Compound; Symmetry; Theory; Remark; Result
Th2N2Te(101)/AgScSe2(10-10) interface, fit 2; -; ML-r2SCAN+rVV10; this method failed a lab check; work of separation 0.8 J/m²
Al0.875Ga0.125As0.375Sb0.625/InAlAs (93.75% In) heterostructure, coherently strained to (001)-oriented InAs; -; ML-HSE06 + SOC; this method failed a lab check; electron barrier from the first layer into the second -1.1 eV
(SiO2)0.691(B2O3)0.212(ZrO2)0.097 glass; -; ML-r2SCAN+rVV10; a learned potential made the glass; formation energy -2.9 eV/atom
K3B6O10F; R3m; ML-r²SCAN; -; static dielectric constant 5.2
AlGaP (12.5% Al)/AlGaP (87.5% Al) heterostructure, coherently strained to (001)-oriented GaP; -; ML-HSE06 + SOC; this method failed a lab check; hole barrier from the first layer into the second 0.4 eV
aluminum yttrium telluride AlYTe2; P-3m1, #164; ML-r²SCAN; -; shear modulus 18 GPa
nickel germanide/H-terminated diamond(100) metal-semiconductor junction; -; ML-r2SCAN with HSE06 band edges; this method failed a lab check; electron barrier 4.9 eV
β-(Al0.375Ga0.625)2O3/β-Al1.25In0.25Ga0.5O3 heterostructure, coherently strained to (001)-oriented β-Al0.5In0.25Ga1.25O3; -; an ML model of a dielectric-dependent hybrid + SOC; this method failed a lab check; electron barrier from the first layer into the second 0.0 eV